Rough figures, taken from calculations and perturbed at random.

For interstitial O paired with interstitial H in monoclinic ZrO2, approximate HSE06 gives the binding energy (positive if they attract) (Fermi level at the conduction band's bottom) as -0.28 eV.
Based on approximate HSE06, the binding energy (positive if they attract) (Ga_Si(-1) + C_i(+1) + h⁺ → Ga_Si–C_i(+1)) for interstitial C paired with a Ga substitutional in diamond cubic Si (remark: the host may rearrange around Ga_Si–C_i(+1)) is estimated at 1.34 eV.
Density functional theory with approximate r2SCAN puts the binding energy (positive if they attract) (S_P(+1) + S_P(+1) → S_P–S_P(+2)) for S on P's site next to S on P's site in zinc-blende InP (F-43m) at -0.07 eV.
The entry for Y replacing Al paired with Ti replacing Al in wurtzite AlN (P63mc) records the approximate PBE0 binding energy (positive if they attract) (Ti_Al(0) + Y_Al(0) → Ti_Al–Y_Al(0)) as -0.3 eV.
For interstitial O paired with Ge replacing Y in cubic Y2O3 (remark: the host may rearrange around Ge_Y–O_i(+3)), approximate PBE0 gives the binding energy (positive if they attract) (Ge_Y(+1) + O_i(+2) → Ge_Y–O_i(+3)) as about 0.8 eV.
The predicted binding energy (positive if they attract) (Mg_Al(+1) + H_i(+1) → Mg_Al–H_i(+2)) for interstitial H paired with Mg replacing Al in sapphire (Al2O3), using approximate HSE06, is 0.74 eV.
The table lists the approximate HSE06 binding energy (positive if they attract) (Fermi level at the valence band's top) for Sb replacing Si paired with As replacing Si in zinc-blende Si0.5Ge0.5 (ordered alloy phase) as about -0.60 eV.
Property: binding energy (positive if they attract) (Ge_C(0) + H_i(-1) → Ge_C–H_i(-1)); system: Ge on C's site next to interstitial H in C (Fd-3m); approximate HSE06 value: -0.9 eV.
What does approximate HSE06 give for the binding energy (positive if they attract) (Fermi level at the conduction band's bottom) of Se replacing P paired with Mg replacing In in cubic InP (F-43m)? 0.43 eV.
The entry for C on B's site next to Mg on B's site in BN (F-43m) records the approximate HSE06 binding energy (positive if they attract) (C_B(-1) + Mg_B(-1) → C_B–Mg_B(-2)) as about 0.4 eV.
